formula	space group	case	theory	remark	result
Si0.72Al0.17Na0.11O1.75 glass	-	-	ML-r²SCAN with HSE06's shift	a learned potential made the glass; this method failed a lab check	estimated Tauc gap 6.9 eV
monolayer GaTe on CoSi2(110)	-	-	ML-r²SCAN+rVV10 with HSE06 band edges	this method failed a lab check	electron barrier 0.6 eV
iron(III) niobate	P2/c	Sn incorporated on the Fe sublattice, at the chemical potential limit most favorable to the defect	ML-r²SCAN with HSE06 band edges	further charges may be stable	formation energy with Fermi level in mid gap -0.4 eV
CaMgP2O7	P-1	interstitial O	ML-r²SCAN with HSE06 band edges	further charges may be stable	transition level above valence band (+1/0) 1.2 eV